Machine-learning estimates, not calculations

With surrogate r2SCAN+rVV10, we obtain for a P4/mbm V3B2(201)/Pnma Bi2S3(100) stack (remark: this method failed a lab check: work of separation) an ideal work of separation (W_sep) of 2.12 J/m^2.

With surrogate r2SCAN+rVV10, we obtain for a C2/c Nb2O5(100)/I4/mmm Ba2ZrO4(110) stack an ideal work of separation (W_sep) of 1.21 J/m^2.

With surrogate r2SCAN+rVV10, we obtain for an I4/mcm Zr2Ni(110)/I-42m V3S(101) stack an ideal work of separation (W_sep) of 3.66 J/m^2.

Calculations on I4/m Ti5Se4(110) on Fm-3m CaF2(111) with surrogate r2SCAN+rVV10 (remark: this method failed a lab check: work of separation) yield an ideal work of separation (W_sep) of 0.61 J/m^2.

With surrogate r2SCAN+rVV10, we obtain for Pm-3n V3Sn(111) on P21/m TaSe3(10-1) an ideal work of separation (W_sep) of 2.34 J/m^2.

With surrogate r2SCAN+rVV10, we obtain for a Fm-3m PbTe(110)/P212121 Ag2GeO3(011) stack an ideal work of separation (W_sep) of 1.39 J/m^2.

With surrogate r2SCAN+rVV10, we obtain for a Pnma TlAgTe(001)/P-3m1 SrMg2Bi2(10-11) stack an ideal work of separation (W_sep) of 0.67 J/m^2.

Calculations on a La(111) coating on rhenium diboride-structured ReB2(10−10) with surrogate r2SCAN+rVV10 (remark: this method has passed no lab check, and failed one on pairs that react) yield a separation work of 3.54 J/m^2.

With surrogate r2SCAN+rVV10, we obtain for a P-4m2 AlInAs2(100) [zincblende (110)]/Fm-3m GeTe(100) stack an ideal work of separation (W_sep) of 0.59 J/m^2.

Calculations on an I4/mmm La2BiO2(103)/Fm-3m La(100) stack with surrogate r2SCAN+rVV10 yield an ideal work of separation (W_sep) of 1.58 J/m^2.

Calculations on Pm-3m Sc3InN(100) on Fm-3m Ca(100) with surrogate r2SCAN+rVV10 yield an ideal work of separation (W_sep) of 1.4 J/m^2.

With surrogate r2SCAN+rVV10, we obtain for a P63/mmc AuSn(0001)/R3m MoS2(0001) stack (remark: this method failed a lab check: work of separation) an ideal work of separation (W_sep) of 0.59 J/m^2.

With surrogate r2SCAN+rVV10, we obtain for a R-3 Pd20Te7(11-20)/P4/nmm Ba2OTe(001) stack (remark: this method failed a lab check: work of separation) an ideal work of separation (W_sep) of 0.87 J/m^2.

Calculations on a Cmcm ZrSi2(010)/Cmc21 Rb2S3(110) stack with surrogate r2SCAN+rVV10 (remark: this method failed a lab check: work of separation) yield an ideal work of separation (W_sep) of 1.51 J/m^2.

Calculations on Mo(110) on RuB2(110) (ruthenium diboride structure) with surrogate r2SCAN+rVV10 (remark: this method has passed no lab check, and failed one on pairs that react) yield a separation work of 5.01 J/m^2.

With surrogate r2SCAN+rVV10, we obtain for CuZn(110) on Ta-ended TaN(0001) (tungsten carbide structure) (remark: this method has passed no lab check, and failed one on pairs that react) a separation work of 4.28 J/m^2.